* Al (111) on RuO2 (100): ML-r²SCAN+rVV10 (remark: this method failed a lab check) work of separation W_sep 3.91 J/m²
* non-crystalline (La2O3)0.568(SiO2)0.305(Al2O3)0.127: ML-r2SCAN meta-GGA (remark: a learned potential made the glass) formation energy -3.47 eV/atom
* LaAlO3/SrZr0.25Hf0.75O3 on SrSn0.75Ti0.25O3(001): an ML model of a dielectric-dependent hybrid + SOC (remark: this method failed a lab check) valence-band edge of LaAlO3 above that of SrZr0.25Hf0.75O3 0.58 eV
* Ca0.5Pb0.5Zr0.5Hf0.5O3/CaHf0.25Sn0.75O3 on SrTiO3(001): an ML model of a dielectric-dependent hybrid + SOC (remark: this method failed a lab check) conduction-band edge of CaHf0.25Sn0.75O3 above that of Ca0.5Pb0.5Zr0.5Hf0.5O3 -0.32 eV
* β-Al0.25In0.25Ga1.5O3/β-Al1.25Ga0.75O3 heterojunction, pseudomorphic on β-Al0.75Ga1.25O3(010): an ML model of a dielectric-dependent hybrid + SOC (remark: this method failed a lab check) valence-band edge of β-Al0.25In0.25Ga1.5O3 above that of β-Al1.25Ga0.75O3 0.11 eV
* As (R-3m), isolated Ge impurity: ML-r²SCAN+rVV10 solution enthalpy referenced to the pure solute element 0.17 eV
* Mo3 O12 Y2 (Pnna), Mg substituting for Y (MgY): an ML model of the study of a defect (r²SCAN, against HSE06's band edges) (remark: further charges may be stable) defect formation energy E_f (E_F at midgap, most favorable chemical potentials) 1.38 eV
* non-crystalline Si0.47Mg0.46Sc0.07O1.003N0.334: ML-r2SCAN meta-GGA (remark: a learned potential made the glass) formation energy -2.48 eV/atom
* HfAl2 (I4/mmm), (101) surface: ML-r2SCAN meta-GGA work function φ 4.36 eV
* a-Si0.6Ca0.4O1.6/GaN heterojunction: ML-r²SCAN with hybrid band edges (remark: a learned potential made the glass; this method failed a lab check) conduction-band edge of Si0.6Ca0.4O1.6 above that of GaN 3.10 eV
* GaAs0.5625Sb0.4375/GaAs0.125Sb0.875 heterojunction, pseudomorphic on GaSb(001): ML-HSE06 + SOC (remark: this method failed a lab check) valence-band edge of GaAs0.5625Sb0.4375 above that of GaAs0.125Sb0.875 -0.06 eV
* hexagonal La (0001)/rhombohedral Bi2Te3 (0001): ML-r²SCAN+rVV10 with HSE06 band edges (remark: this method failed a lab check) electron injection barrier -0.61 eV
* AcTe (P63/mmc): ML-r²SCAN+rVV10 plasma energy ħω_p 2.83 eV
* Ga1 Ni1 Sn5 Y2 (P-3m1): ML-DFT (PBEsol) electrical resistivity at 300 K 28.4 uOhm cm
* O5 Re1 Tl2(30-32) surface (P321): ML-r2SCAN meta-GGA ionization energy 6.20 eV
* Ba1 In1 Li1 S3 (Imm2): ML-r²SCAN+rVV10 electron effective mass m* 0.35 m₀
* Cd1 Fe2 Mo1 Ni1 O8 (Fmm2): ML-PBEsol+U static k value 21.7
* As1 Hg27 Se26(110) surface (F-43m): ML-r2SCAN meta-GGA surface energy 0.22 J/m²
* non-crystalline Ga11Ge13Te17S59 (at.%): ML-r²SCAN+D3 (remark: a learned potential made the glass) estimated E_gap (excl. tail states) 1.44 eV
* non-crystalline Zr29H71 (at.%, 1.626 g/cc): ML-r²SCAN+rVV10 (remark: a learned potential made the glass) formation energy -0.73 eV/atom
* Ni3B on AlSb(001): ML-r2SCAN meta-GGA interfacial energy σ 0.70 J/m²
* Cs2 Te4 Zn3 (Ibam): ML-r2SCAN meta-GGA static k value 9.6
* CaFe2O4-type BaGd2O4, Ti substituting for Gd (TiGd): ML-r²SCAN with HSE06 band edges (remark: further charges may be stable) transition level ε(+/0) measured from the VBM 3.64 eV
* a-Fe57Co22B21 (at.%): ML-r2SCAN meta-GGA (remark: a learned potential made the glass; the modulus is about 15% above a fully relaxed glass's) modulus of elasticity in tension 179 GPa
* Bi1 Lu1 S3 (R3c), As substituting for S (AsS), at the allowed chemical potentials that minimize its formation energy: ML-r²SCAN with HSE06 band edges (remark: further charges may be stable) formation energy ΔE_f with the Fermi level at the center of the bandgap 1.12 eV
* Cu alloyed with As (T = 500 K): ML-r2SCAN meta-GGA grain boundary segregation free energy -0.62 eV
* LiAlHO (P-3m1), (0001) surface: ML-r2SCAN meta-GGA work function φ 2.73 eV
* amorphous Ga69B31 at 2.617 g/cm³: ML-r2SCAN meta-GGA (remark: a learned potential made the glass) static relative permittivity 21.1
* Cu4 Er2 Os1 Sn2(001) surface (I4/mmm): ML-RPBE DFT (RPBE) adsorption energy for O* -0.85 eV
* non-crystalline (SiO2)0.571(GeO2)0.286(Nb2O5)0.08(Ga2O3)0.063: ML-r2SCAN meta-GGA (remark: a learned potential made the glass) static relative permittivity 5.73
* Be3 Ca1 O4(10-10) surface (P-62c): an ML model of the study of adsorption in HSE06+D4 (starting from r²SCAN's structures) NH3 adsorption energy (HSE06+D4) -1.29 eV
* Ag3 Al2 K1 (Cmcm): ML-r2SCAN meta-GGA shear modulus G 23.2 GPa